Estimates for ideal, clean interfaces

- R-3 MgPdF6(0001) on R-3c Fe2O3(0001): ML-estimated r2SCAN+rVV10 interface separation energy 1.25 J/m2
- titanium(0001) coating on rutile-type titanium dioxide (101): ML-estimated r2SCAN+rVV10 (remark: this method failed a lab check: a work of adhesion's change between two substrates) work of interfacial separation per unit area 3.54 J/m2
- rhombohedral diyttrium carbide (0001) on top of 6H silicon carbide (0001)A: ML-estimated r2SCAN+rVV10 (remark: this method failed a lab check: work of separation) interface separation energy 3.56 J/m2
- cubic TmAu(110) on top of monoclinic tantalum diantimonide (10$\bar{1}$): ML-estimated r2SCAN+rVV10 interface separation energy 1.79 J/m2